(110) YScMgRu surface (space group P4mm)
functional: ML-r²SCAN
work function: 3.6 eV

(113) HfZrAg3 surface (space group P4/nmm)
functional: ML-r²SCAN
work function: 4.0 eV

(21-31) Th2Fe3Al surface (space group R-3m)
functional: ML-r²SCAN
work function: 3.2 eV

(010) Sr2Al surface (space group Pnma)
functional: ML-r²SCAN
work function: 2.7 eV

(10-1) Ti3W surface (space group P2_1/m)
functional: ML-r²SCAN
work function: 3.4 eV

(100) Ni4H2Ir3 surface (space group I-4m2)
functional: ML-GGA-PBEsol
work function: 5.2 eV

(101) CaCu6Ge2 surface (space group I4/mmm)
functional: ML-r²SCAN
work function: 3.6 eV

(120) ScHf2Mn9 surface (space group C2/m)
functional: ML-r²SCAN
work function: 3.8 eV

(118) Mn2CoAu surface (space group P4/mmm)
functional: ML-GGA-PBEsol
work function: 4.4 eV

NiCo4S8 (space group F-43m), (111) surface
functional: ML-r²SCAN
work function: 5.5 eV

(011) Rb2UTe8Pd5Au2 surface (space group Pmmm)
functional: ML-r²SCAN
work function: 4.4 eV

(101) GaFeCo surface (space group Imma)
functional: ML-r²SCAN
work function: 4.4 eV